Approximate values from a learned model (not first-principles results)

According to ML-DFT (r2SCAN), the RhSi/6H-SiC (0001) contact has an interface energy of 1.74 J/m².
According to ML-r2SCAN+rVV10 with HSE06 band edges, Ag (111) deposited on SiO2 (111) (α-cristobalite structure) has an electron barrier of 4.79 eV.
According to ML-DFT (r2SCAN), the ScGa/InAlP2 (110) contact has an interface energy of -0.63 J/m².
According to ML-DFT (r2SCAN), the Pd3B/InAlAs2 (001) contact has an interface energy of 0.39 J/m².
At the ML-DFT (r2SCAN) level, MgFeF5 in P21/c shows an energy of formation of -3.12 eV per atom.
At the ML-DFT (r2SCAN) level, BaNiAuPd2 in P4/nmm shows a shear modulus of 28.5 GPa.
According to ML-r2SCAN+rVV10, monoclinic Al5 As3 Cd3 Mg9 S15 in No. 15 has a hole mass of 1.84 m_e.
At the ML-r2SCAN with HSE06 band edges level, K on ZnTe(001) (remark: this method failed a lab check) shows an electron barrier of 0.54 eV.
At the ML-r2SCAN with HSE06 band edges level, the C49-TiSi2/H-terminated diamond (110) contact (remark: this method failed a lab check) shows an electron barrier of 4.89 eV.
According to ML-r2SCAN+rVV10, a-Sn0.64Zn0.22Zr0.14O1.78 (remark: a learned potential made the glass) has a formation energy of -2.00 eV/atom.
According to ML-DFT (r2SCAN), orthorhombic Ge1 Mo1 O10 Sn6 in No. 51 has a hole mass of 2.18 m_e.
According to ML-DFT (r2SCAN), the (103) surface of tetragonal Cu1 Ga2 Mn1 in No. 123 has a work function of 4.42 eV.
At the ML-DFT (r2SCAN) level, SrTi(AsO4)2 in C2/m shows a static permittivity of 18.2.
According to ML-hybrid DFT (HSE06), a substitutional La impurity at the Ba site in tetragonal Ba1 Hf1 Mg3 N4 in No. 88 (remark: further charges may be stable) has a transition level above valence band (+1/0) of 3.14 eV.
At the ML-DFT (r2SCAN) level, orthorhombic B4 Nb3 Zr1 in No. 25 shows a shear modulus of 193 GPa.
At the ML-DFT (r2SCAN) level, trigonal Ag2 Au6 Sb1 in No. 162 shows a plasma frequency of 6.04 eV.
At the ML-DFT (r2SCAN) level, the (-111) surface of Nd7CrP8O33 in P-1 shows a surface energy of 0.72 J/m².
At the ML model of a dielectric-dependent hybrid with spin–orbit coupling level, the junction between KNbxSb1−xO3 (x = 0.25) and BiLuO3, coherently strained to (001)-oriented Sr0.5Pb0.5HfO3 (remark: this method failed a lab check) shows a hole barrier from the first layer into the second of -1.22 eV.
At the ML-r2SCAN+D3 level, a-Si0.18Se0.09S0.73 (remark: a learned potential made the glass) shows a predicted gap without tail states of 2.53 eV.
At the ML-DFT (r2SCAN) level, the (10-1) surface of monoclinic As2 Ca10 S7 in No. 14 shows an ionization potential of 3.68 eV.
At the ML-r2SCAN with HSE06 band edges level, the Sc2Sb/Ge (111) contact (remark: this method failed a lab check) shows an electron barrier of 0.37 eV.
At the ML-r2SCAN+rVV10 with HSE06 band edges level, the P42/mnm MgH2 (110)/Fm-3m Li2O (111) interface shows a valence offset (film less substrate) of -1.64 eV.
At the ML-r2SCAN+rVV10 with HSE06 band edges level, monolayer PtSe2 on RuAl(110) (remark: this method failed a lab check) shows an electron barrier of 1.11 eV.
At the ML-HSE06 with spin–orbit coupling level, the junction between InAs and Zn0.4375Cd0.3125Mg0.25Se, coherently strained to (001)-oriented In0.125Ga0.875As (remark: this method failed a lab check) shows a hole barrier from the first layer into the second of 1.27 eV.
According to an ML model of the study of adsorption in HSE06 (starting from r2SCAN's structures), the (131) surface of monoclinic As2 Pt8 Sb1 in No. 12 has an adsorption energy of H by HSE06 of -0.58 eV.
According to ML-DFT-PBEsol, hexagonal Ba1 C3 Ga1 in No. 191 has a resistivity at 300 K of 17.4 μΩ cm.
At the ML-r2SCAN with HSE06 band edges level, Sc5Pb3 on AlGaN2(0001) (remark: this method failed a lab check) shows an electron barrier of 1.40 eV.
At the ML-DFT (r2SCAN) level, the (100) surface of orthorhombic Ba3 Ca9 H19 Li1 P2 in No. 62 shows a surface energy of 0.60 J/m².
According to ML-r2SCAN with HSE06's shift, a-Nb0.55Y0.32Al0.13O2.05 (remark: a learned potential made the glass; this method failed a lab check) has a predicted Tauc gap of 4.42 eV.
At the ML-DFT-PBEsol level, tetragonal Al4 Mn1 Pt5 in No. 123 shows a resistivity at 300 K of 11.5 μΩ cm.
According to ML-r2SCAN on a learned potential's paths, O migration by the interstitial mechanism in CrO in P-62m (path: the easiest) has a migration barrier of 1.16 eV.
At the ML-hybrid DFT (HSE06) level, hexagonal Ba1 In6 Mg2 O12 in No. 174 shows a predicted band gap of 3.54 eV.